Estimates for ideal, clean interfaces

Formula	Method	Remark	Interfacial work of separation [J m⁻²]
hexagonal Hf5Al3N(10-10) deposited on cubic Fe3Al(100)	estimated r2SCAN+rVV10	-	3.69
Cu(111)/OsB2(110) (ruthenium diboride structure) stack	estimated r2SCAN+rVV10	this method has passed no lab check, and failed one on pairs that react	3.38
tetragonal Cr5B3(101) deposited on rhombohedral CaCN2(01-12)	estimated r2SCAN+rVV10	this method failed a lab check: work of separation	1.4
I4/mmm Sm2O2Te(101) on Fm-3m CaF2(111)	estimated r2SCAN+rVV10	-	0.66